{"formula": "triclinic C7H8ClNO6", "sg": "P-1", "xc": "ML-r²SCAN+rVV10", "hole eff. mass [m_0]": 8.2}
{"formula": "orthorhombic Y4Sm4Se9S3", "sg": "Pmmn", "xc": "ML-r²SCAN+rVV10", "hole eff. mass [m_0]": 0.66}
{"formula": "tetragonal ZrZn6Ba6S14", "sg": "I4/mcm", "xc": "ML-r²SCAN+rVV10", "hole eff. mass [m_0]": 1.68}
{"formula": "triclinic HoSeO3F", "sg": "P-1", "xc": "ML-DFT (r2SCAN)", "hole eff. mass [m_0]": 2.70}
{"formula": "tetragonal K2RbCsOI2", "sg": "I4mm", "xc": "ML-r²SCAN+rVV10", "hole eff. mass [m_0]": 2.01}
{"formula": "rhombohedral HgIn2TeBr7", "sg": "R-3m", "xc": "ML-r²SCAN+rVV10", "hole eff. mass [m_0]": 5.3}
{"formula": "orthorhombic CrVRbK7Cl14", "sg": "F222", "xc": "ML-r²SCAN+U+rVV10", "hole eff. mass [m_0]": 23.9}
{"formula": "orthorhombic ZrAg2Rb2Te4", "sg": "C222", "xc": "ML-r²SCAN+rVV10", "hole eff. mass [m_0]": 0.67}
{"formula": "rhombohedral RhAgS2", "sg": "R-3m", "xc": "ML-DFT (r2SCAN)", "hole eff. mass [m_0]": 1.36}
{"formula": "Cu2SiO5", "sg": "P21", "xc": "ML-DFT (r2SCAN)", "hole eff. mass [m_0]": 5.1}
{"formula": "tetragonal PuLaO2Br2", "sg": "P4mm", "xc": "ML-r²SCAN+rVV10", "hole eff. mass [m_0]": 27.1}
{"formula": "monoclinic MoTl2PuO4", "sg": "C2", "xc": "ML-DFT (r2SCAN)", "hole eff. mass [m_0]": 3.7}
{"formula": "tetragonal AlBa2O3F", "sg": "P4/nmm", "xc": "ML-DFT (r2SCAN)", "hole eff. mass [m_0]": 1.50}
{"formula": "triclinic La2SnO7C", "sg": "P-1", "xc": "ML-DFT (r2SCAN)", "hole eff. mass [m_0]": 4.8}
{"formula": "tetragonal RuK6F12", "sg": "I41/amd", "xc": "ML-DFT (r2SCAN)", "hole eff. mass [m_0]": 26.1}
{"formula": "triclinic TaAl2LiO6", "sg": "P-1", "xc": "ML-DFT (r2SCAN)", "hole eff. mass [m_0]": 3.7}
{"formula": "hexagonal RuTi2Rb3I9", "sg": "P63mc", "xc": "ML-r²SCAN+U+rVV10", "hole eff. mass [m_0]": 4.3}
{"formula": "monoclinic CoTl2U2Na10Cl20", "sg": "P2/m", "xc": "ML-r²SCAN+U+rVV10", "hole eff. mass [m_0]": 15.8}
{"formula": "tetragonal Zn4Dy8Ba5O21", "sg": "I4/m", "xc": "ML-DFT (r2SCAN)", "hole eff. mass [m_0]": 1.65}
{"formula": "monoclinic SrRaSiO4", "sg": "C2", "xc": "ML-r²SCAN+rVV10", "hole eff. mass [m_0]": 3.9}
{"formula": "monoclinic CrKP2S7", "sg": "C2", "xc": "ML-DFT (r2SCAN)", "hole eff. mass [m_0]": 5.2}
{"formula": "monoclinic Mg2CdBr6", "sg": "C2/m", "xc": "ML-r²SCAN+rVV10", "hole eff. mass [m_0]": 1.67}
{"formula": "SrS2", "sg": "C2/c", "xc": "ML-r²SCAN+rVV10", "hole eff. mass [m_0]": 1.31}
{"formula": "Ba2SrCa6S9", "sg": "Pmm2", "xc": "ML-DFT (r2SCAN)", "hole eff. mass [m_0]": 0.94}
{"formula": "KCuH3", "sg": "P21/c", "xc": "ML-DFT (r2SCAN)", "hole eff. mass [m_0]": 1.50}
{"formula": "BaLa3Mn2Cr2O12", "sg": "C2", "xc": "ML-r²SCAN+U", "hole eff. mass [m_0]": 1.68}
{"formula": "MoH2C4PO4", "sg": "P-1", "xc": "ML-r²SCAN+rVV10", "hole eff. mass [m_0]": 11.0}
{"formula": "monoclinic yttrium oxytungstate", "sg": "C2/m", "xc": "ML-r²SCAN, averaged at 300 K, over all directions", "average hole effective mass [m_0]": 2.32}
{"formula": "CuH30C36IN6", "sg": "Pnma", "xc": "ML-r²SCAN+rVV10", "hole eff. mass [m_0]": 9.6}
{"formula": "BePO2S", "sg": "C2/m", "xc": "ML-r²SCAN+rVV10", "hole eff. mass [m_0]": 1.44}
{"formula": "CaHgCl2", "sg": "R-3m", "xc": "ML-r²SCAN+rVV10, without spin-orbit coupling, averaged at 300 K, over all directions", "average hole effective mass [m_0]": 1.34}
{"formula": "SnSb2", "sg": "P41212", "xc": "ML-r²SCAN+rVV10", "hole eff. mass [m_0]": 0.50}